The numbers that follow are not calculations or measurements: all are machine-learned estimates of what the specified method would give. Some random noise has been added.

ML-estimated r²SCAN segregation energy per atom (most stable interface position minus a position inside the semiconductor) for an interstitial boron atom in the interfacial region of YRh5/Si (110) (remark: an idealized interface): -3.74 eV.
ML-estimated r²SCAN puts the minimum segregation energy (interface minus semiconductor interior, at the most favourable site) for boron on the Si sublattice at the boundary between Si (111) and a film of Bi (remark: an idealized interface) at -0.1 eV.
With the ML-estimated r²SCAN functional, the interface segregation energy (referenced to the dopant inside the semiconductor, negative if the best interface site attracts it) for the arsenic-on-Si substitution located at the Si (001)/Cr boundary (remark: an idealized interface) works out to -0.4 eV.
Within ML-estimated r²SCAN, the interfacial segregation energy for the Bi_Si substitutional defect at an interface site in the Rh2Si (Co2Si type)/Si (111) stack (remark: an idealized interface) comes to -1.2 eV.
The ML-estimated r²SCAN segregation energy (best interface site versus semiconductor bulk, negative values favour pile-up) for aluminum occupying one Si site at the interface of Si (001) with an overlayer of ScRh3 (remark: an idealized interface) is -1.4 eV.
Evaluating the interface segregation energy (referenced to the dopant inside the semiconductor, negative if the best interface site attracts it) for hydrogen at an interstitial site at the plane of contact between TiB2 and Si (111) (remark: an idealized interface) with ML-estimated r²SCAN gives -1.3 eV.
Question: For the Na_i defect at the SiGe (110) face beneath a layer of Nb3Au2 (remark: an idealized interface), what is the interfacial dopant segregation energy in ML-estimated r²SCAN? Answer: -1.8 eV.
For the V3B2/Si (001) heterointerface hosting the aluminum interstitial (remark: an idealized interface), the interfacial segregation energy expected from ML-estimated r²SCAN is about -2.0 eV.
Property: best-site segregation energy; system: the amorphous Ga2O3/Si (001) heterointerface hosting an extra scandium atom between lattice sites (remark: an idealized interface; a learned potential made the glass); ML-estimated r²SCAN value: about -4.0 eV.
The ML-estimated r²SCAN data give the interfacial dopant segregation energy for an interstitial cobalt atom at the buried interface of In (body-centred tetragonal)-covered Ge (111) (remark: an idealized interface) as about -2.0 eV.
Evaluating the interface segregation energy (lowest-energy interface site minus semiconductor bulk site) for Ti on Si (001) with an interstitial aluminum atom at the interface (remark: an idealized interface) with ML-estimated r²SCAN gives -2.2 eV.
The predicted solute segregation energy (energy with the dopant at its preferred interface site less that with it in the semiconductor) for an extra tungsten atom between lattice sites located at the Si (001)/YSe boundary (remark: an idealized interface), using ML-estimated r²SCAN, is -1.0 eV.
Density functional theory with ML-estimated r²SCAN puts the dopant segregation energy (positive if the dopant prefers the semiconductor interior to every interface site) for an extra aluminum atom between lattice sites in the interfacial region of LaZn4 (relaxed from COD 2018489)/Si (001) (remark: an idealized interface) at -2.74 eV.
